ML estimates for materials that may not exist.

Calculations on Re(0001)/Ti2N(110) with ML-r²SCAN+rVV10 (remark: this method failed a lab check) yield a work of interfacial separation per unit area of 3.88 J m⁻².
With ML-DFT-r2SCAN, we obtain for NbRh3 on InP(110) an interface energy E_int of 0.30 J m⁻².
With ML-DFT-r2SCAN, we obtain for a neutral vacancy on the P sublattice (V_P) in W3P4 (P-1, no. 2) (P-rich growth conditions) a formation energy of 2.73 eV.
Calculations on a (012)-oriented surface of RuAu3P3 (P21/m, no. 11) with ML-r²SCAN+rVV10 yield a surface energy σ of 1.02 J m⁻².
With ML-DFT-r2SCAN, we obtain for Sr3Er2In2O9 (Pccn) (remark: without LO-TO splitting) a top zone-centre optical mode of 673 cm^-1.
With ML-r²SCAN+rVV10, we obtain for HfVTe4 (P2/m, no. 10) a shear modulus of 17.4 GPa.
Calculations on PrCuS2(001) (P21/c) covered by Bi(0001) (R-3m) with ML-r²SCAN+rVV10 (remark: this method failed a lab check) yield an interface separation energy of 0.41 J m⁻².
Calculations on Se on Br's site in IrTe6Br3 (R-3c) with ML-r²SCAN+rVV10 with HSE06 band edges (remark: further charges may be stable) yield an acceptor ionization energy (0/-) of 0.49 eV.